| compound | symmetry | functional | result |
|---|---|---|---|
| monoclinic PbPt5S4 | C2 | ML-GGA-PBEsol | Young's modulus 94 GPa |
| monoclinic NbTi5 | Cm | ML-r²SCAN | sunlight absorbed by an opaque piece 38.3 % |
| tetragonal Ca5PdSn2 | I4/mcm | ML-r²SCAN | states at Fermi level 0.495 per eV per atom |
| rhombohedral CaMgO3 | R-3 | ML-r2SCAN+U shifted to the HSE06 gap | refractive index at 589 nm (across c) 1.75 |
| hexagonal Ge2K3Mg3 | P63/mcm | ML-r²SCAN | density 2.16 g/cm³ |
| tetragonal AuGaTe2 | I-42m | ML-r2SCAN+rVV10 and r2SCAN | strongest infrared line 184 cm-1 |
| triclinic Bi8Si3 | P-1 | ML-r2SCAN+rVV10 | lowest plasma frequency 2.60 eV |
| hexagonal CaO4Rb2Th | P6322 | ML-r²SCAN | hole density of states mass 6.3 m_e |
| tetragonal Al2CuGa2 | P4/mbm | ML-r²SCAN | Debye temperature 277 K |
| Nb2Se3 | C2/m | ML-r²SCAN | states at Fermi level 0.319 per eV per atom |
| orthorhombic GeMg3O7Se | Cmcm | ML-r²SCAN | electron mass (along c) 1.21 m_e |
| Fm-3m K2PtCl6(111) on I41/amd Mg2NF(001) | - | ML-r2SCAN+rVV10 | shortest distance across 2.55 Å |